Q: What does ML-r²SCAN give for cubic Mg<sub>5</sub>Al<sub>2</sub>Zn<sub>5</sub>In<sub>3</sub>Pd<sub>2</sub>Pt<sub>3</sub> in F-43m, cubic?
A: The elastic constant (C11) is 138 GPa.

Task: estimate the ML-r2SCAN+U result for triclinic Mg<sub>8</sub>Sb<sub>5</sub>Se<sub>16</sub> in P1, triclinic.
Answer: elastic constant (C11) 55 GPa

Q: What does ML-r2SCAN+rVV10 give for PrOBr in P4/nmm?
A: The elastic constant (C11) is 142 GPa.

Q: What does ML-r²SCAN give for monoclinic FrNb<sub>14</sub>In<sub>7</sub>Bi<sub>7</sub>Rh<sub>14</sub>Au in P2, monoclinic?
A: The elastic constant (C11) is 165 GPa.